## interface of NaSbO₃ with Ag₀.₅K₀.₅TaO₃ grown on PbTiO₃(001)
an ML model of a dielectric-dependent hybrid with spin–orbit coupling results
remark: this method failed a lab check
VBO (first layer relative to the second layer): -0.88 eV

## CaHfO3/Ba0.5Ca0.5Hf0.75Ge0.25O3 on AgNbO3(001)
an ML model of a dielectric-dependent hybrid with spin–orbit coupling results
remark: this method failed a lab check
VBO (first layer relative to the second layer): 0.07 eV

## interface of PbTiO₃ with Sr₀.₅Ba₀.₅ZrO₃ grown on LaInO₃(001)
an ML model of a dielectric-dependent hybrid with spin–orbit coupling results
remark: this method failed a lab check
VBO (first layer relative to the second layer): 1.42 eV

## interface of β-AlGaO₃ with β-Al₀.₂₅In₀.₅Ga₁.₂₅O₃ grown on β-Al₀.₂₅Ga₁.₇₅O₃(001)
an ML model of a dielectric-dependent hybrid with spin–orbit coupling results
remark: this method failed a lab check
VBO (first layer relative to the second layer): -0.34 eV

## interface of LaSc₀.₂₅Ga₀.₇₅O₃ with Sr₀.₅Ba₀.₅TiO₃ grown on SrTiO₃(001)
an ML model of a dielectric-dependent hybrid with spin–orbit coupling results
remark: this method failed a lab check
VBO (first layer relative to the second layer): -0.36 eV

## interface of KTaO₃ with LaSc₀.₇₅Al₀.₂₅O₃ grown on Sr₀.₅Pb₀.₅TiO₃(001)
an ML model of a dielectric-dependent hybrid with spin–orbit coupling results
remark: this method failed a lab check
VBO (first layer relative to the second layer): -0.25 eV

## interface of NaTaO₃ with KNbO₃ grown on Ba₀.₅Sr₀.₅TiO₃(001)
an ML model of a dielectric-dependent hybrid with spin–orbit coupling results
remark: this method failed a lab check
VBO (first layer relative to the second layer): -0.23 eV

## KNbO3/KTa0.5Sb0.5O3 on SrZr0.5Hf0.5O3(001)
an ML model of a dielectric-dependent hybrid with spin–orbit coupling results
remark: this method failed a lab check
VBO (first layer relative to the second layer): 0.55 eV

## β-Al0.25In0.25Ga1.5O3/β-Al1.5Ga0.5O3 on β-Ga2O3(010)
an ML model of a dielectric-dependent hybrid with spin–orbit coupling results
remark: this method failed a lab check
VBO (first layer relative to the second layer): 0.14 eV

## interface of Pb₀.₅Ba₀.₅TiO₃ with PbTi₀.₅Zr₀.₅O₃ grown on AgNbO₃(001)
an ML model of a dielectric-dependent hybrid with spin–orbit coupling results
remark: this method failed a lab check
VBO (first layer relative to the second layer): -0.10 eV

## interface of LaInO₃ with KTaO₃ grown on SrSnO₃(001)
an ML model of a dielectric-dependent hybrid with spin–orbit coupling results
remark: this method failed a lab check
VBO (first layer relative to the second layer): 0.14 eV

## interface of NaNbO₃ with KSb₀.₇₅Nb₀.₂₅O₃ grown on NdGaO₃(001)
an ML model of a dielectric-dependent hybrid with spin–orbit coupling results
remark: this method failed a lab check
VBO (first layer relative to the second layer): 0.40 eV

## interface of Ca₀.₅Sr₀.₅HfO₃ with SrHfO₃ grown on KTa₀.₅Sb₀.₅O₃(001)
an ML model of a dielectric-dependent hybrid with spin–orbit coupling results
remark: this method failed a lab check
VBO (first layer relative to the second layer): 0.04 eV

## interface of NaNb₀.₅Ta₀.₅O₃ with AgNbO₃ grown on SrTiO₃(001)
an ML model of a dielectric-dependent hybrid with spin–orbit coupling results
remark: this method failed a lab check
VBO (first layer relative to the second layer): -1.07 eV

## Ba0.5Pb0.5SnO3/SrHfO3 on Ba0.5Sr0.5Hf0.75Ti0.25O3(001)
an ML model of a dielectric-dependent hybrid with spin–orbit coupling results
remark: this method failed a lab check
VBO (first layer relative to the second layer): 0.42 eV

## interface of YLuO₃ with LaAlO₃ grown on SrTiO₃(001)
an ML model of a dielectric-dependent hybrid with spin–orbit coupling results
remark: this method failed a lab check
VBO (first layer relative to the second layer): 0.41 eV